Properties predicted by machine learning for materials that may not exist (not calculations)

Compound, Theory, Remark, Work of separation [J/m²]
film of cubic TaC(100) on tetragonal CuGaSe2(110), ML-r2SCAN+rVV10, this method failed a lab check, 0.89
film of cubic Y2Ti2O7(100) on monoclinic Al2O3(100), ML-r2SCAN+rVV10, this method failed a lab check, 0.96
film of hexagonal Nb2GaC(0001) on cubic ZnGa2O4(110), ML-r2SCAN+rVV10, this method failed a lab check, 3.01
film of monoclinic Y2MoO6(100) on cubic Mg2Si(110), ML-r2SCAN+rVV10, this method failed a lab check, 1.36
film of orthorhombic SrSn(010) on tetragonal CoPt(101), ML-r2SCAN+rVV10, this method failed a lab check, 1.79
film of cubic GaSb(110) on tetragonal SnO2(100), ML-r2SCAN+rVV10, this method failed a lab check, 0.93
Im-3m Li(100) on I-42d ZnSnSb2(101), ML-r2SCAN+rVV10, this method failed a lab check, 1.63
"film of cubic ZnSe(111)A on hexagonal YbSi2(11-20), coincidence cell 3", ML-r2SCAN+rVV10, this method failed a lab check, 0.99
film of tetragonal ZrAl3(001) on hexagonal CdSe(0001)A, ML-r2SCAN+rVV10, this method failed a lab check, 1.44
Cmcm VB(010) on I4/mmm Ba2ZnN2(110), ML-r2SCAN+rVV10, this method failed a lab check, 2.57
film of orthorhombic Sb2S3(100) on hexagonal ZnO(11-20), ML-r2SCAN+rVV10, this method failed a lab check, 0.57
film of hexagonal TiSe(10-10) on tetragonal TeO2(110), ML-r2SCAN+rVV10, this method failed a lab check, 0.98
film of monoclinic Y2GeO5(110) on monoclinic Ba3P14(011), ML-r2SCAN+rVV10, this method failed a lab check, 0.60
film of tetragonal TiAlN2(001) [rock salt (100)] on cubic BaSe(100), ML-r2SCAN+rVV10, this method failed a lab check, 0.63
film of cubic Ar(100) on cubic HfO2(111), ML-r2SCAN+rVV10, this method failed a lab check, 0.14
film of rhombohedral Bi(0001) on orthorhombic Sr2Ge(100), ML-r2SCAN+rVV10, this method failed a lab check, 0.89
"Pnma Ir2Si(010) on Pm-3m TaIr3(100), fit 3", ML-r2SCAN+rVV10, this method failed a lab check, 5.79
film of tetragonal AlGaAs2(100) [zincblende (110)] on rhombohedral Bi2GeTe4(0001), ML-r2SCAN+rVV10, this method failed a lab check, 0.28
film of orthorhombic SrHfO3(001) on orthorhombic CaPtO3(011), ML-r2SCAN+rVV10, this method failed a lab check, 2.36
Pm-3m HoHg(110) on F-43m AlSb(110), ML-r2SCAN+rVV10, this method failed a lab check, 1.51
film of rhombohedral NiS(10-11) on SiO2(101) (P4_12_12), ML-r2SCAN+rVV10, this method failed a lab check, 1.41
film of orthorhombic Bi2TeO5(100) on rhombohedral La4Ti3O12(0001), ML-r2SCAN+rVV10, this method failed a lab check, 0.84
P4/mmm NbRu(101) on I4/mmm Bi2O2Se(103), ML-r2SCAN+rVV10, this method failed a lab check, 2.63
film of orthorhombic OsAs2(101) on cubic Cu2O(111), ML-r2SCAN+rVV10, this method failed a lab check, 1.97
F-43m BeS(110) on Cm InGa3N4(010) [wurtzite (11-20)], ML-r2SCAN+rVV10, this method failed a lab check, 0.93
P63/mmc Cr2AlC(0001) on P213 CoSi(110), ML-r2SCAN+rVV10, this method failed a lab check, 4.70
"film of hexagonal AlN(10-10) on tetragonal Cu2ZnSnS4(001), coincidence cell 2", ML-r2SCAN+rVV10, this method failed a lab check, 1.65
film of hexagonal CuScO2(10-10) on hexagonal AgAlO2(10-10), ML-r2SCAN+rVV10, this method failed a lab check, 0.95
film of tetragonal SnO(001) on tetragonal ZnGeAs2(110), ML-r2SCAN+rVV10, this method failed a lab check, 0.45
film of cubic TiN(100) on cubic InAs(111)A, ML-r2SCAN+rVV10, this method failed a lab check, 0.87
film of cubic YNiSb(110) on tetragonal ZnGeP2(100), ML-r2SCAN+rVV10, this method failed a lab check, 1.63
film of cubic CsCl(110) on cubic ZnAl2O4(110), ML-r2SCAN+rVV10, this method failed a lab check, 0.63